These calculated values have been blurred a little, so none is exact

Task: estimate the approximate HSE06 result for a strontium atom occupying a hafnium site next to the oxygen vacancy in monoclinic HfO2 in P21/c (remark: the host may rearrange around Sr_Hf(0)).
Answer: E_B (neutral) 7.8 eV